All values below are estimates from a machine-learned model of what the named method would give, not calculations or measurements. Some random noise has been added.

Note on a vacancy whose nearest neighbours include four N in diamond cubic Si with a single sodium interstitial attached: capture energy (drop in energy on adding one neutral interstitial to the neutral cluster) with ML-estimated HSE06 hybrid DFT is 3.8 eV.
For the pairing energy (neutral pair from neutral constituents, positive if bound) of Sr on Si's site next to interstitial Pt in zinc-blende SiGe (F-43m, an ordered alloy), ML-estimated HSE06 hybrid DFT yields about 2.2 eV.
ML-estimated HSE06 hybrid DFT puts the complex binding energy (> 0 is attractive) for neutral pair from neutral constituents for a pair made of interstitial Nb and interstitial Cu in α-Ge at 1.0 eV.
For a system consisting of the chromium interstitial attached to a complex of one vacancy and three Sn on adjoining lattice sites in Si, the ML-estimated HSE06 hybrid DFT attachment energy (one extra neutral interstitial joining a neutral cluster, positive if bound) is 2.30 eV.
The ML-estimated HSE06 hybrid DFT total binding energy (fully separated minus clustered, neutral charge states throughout) for a vacancy whose nearest neighbours include one C and two Ge in Si is 1.6 eV.
The value we adopt for the ML-estimated HSE06 hybrid DFT incremental interstitial binding energy of one vanadium atom in an interstitial position added to a complex of one vacancy and three Al on adjoining lattice sites in diamond-cubic Ge (remark: all defects neutral) is 2.7 eV.
In ML-estimated HSE06 hybrid DFT, the association energy (neutral defects, isolated defects minus complex) associated with the Zr–Au complex (Zr_Si–Auᵢ) in zinc-blende Si₀.₅Ge₀.₅ (an ordered alloy) is 2.1 eV.
ML-estimated HSE06 hybrid DFT puts the binding energy of the complex (neutral pair from neutral constituents, isolated defects minus complex) for the Ba_Ge-Hfᵢ associate in diamond-cubic Ge at 2.5 eV.
For the association energy (positive = bound) for neutral pair from neutral constituents for the complex formed by a B-for-Ge substitution and H in an interstitial position in zinc-blende Si0.5Ge0.5 (compositionally ordered alloy), the ML-estimated HSE06 hybrid DFT value is about 1.9 eV.
Density functional theory with ML-estimated HSE06 hybrid DFT puts the pairing energy (neutral pair from neutral constituents, positive if bound) for Al on Ge's site next to As on Ge's site in diamond-cubic Ge (Fd-3m) at 1.30 eV.
Modelling a complex of an antimony substitutional and an interstitial vanadium atom in Si-I with ML-estimated HSE06 hybrid DFT, one finds that the association energy (> 0 is attractive) for neutral pair from neutral constituents is about 0.36 eV.
This section concerns a vacancy whose nearest neighbours include one As and three C in diamond-cubic Ge (Fd-3m), whose total binding energy (fully separated minus clustered, neutral charge states throughout) in ML-estimated HSE06 hybrid DFT is 1.91 eV.
Applied to the complex formed by a Mn interstitial defect and substitutional C in germanium (Ge), ML-estimated HSE06 hybrid DFT gives the E_bind for neutral pair from neutral constituents (energy released on pairing) as about 2.1 eV.
When an interstitial molybdenum atom added to a vacancy decorated with three Al on adjacent substitutional sites in Si-I is treated with ML-estimated HSE06 hybrid DFT, the neutral-interstitial binding energy is 2.4 eV.
For the E_b (energy cost of separating the pair) for neutral defects for interstitial Ag neighboring a W-on-Si substitution in zinc-blende SiGe (chemically ordered alloy), the ML-estimated HSE06 hybrid DFT value is 1.4 eV.
Note on a vacant site bordered by one S in substitutional positions in α-germanium after capturing one platinum atom in an interstitial position: neutral-interstitial binding energy with ML-estimated HSE06 hybrid DFT is 3.4 eV.
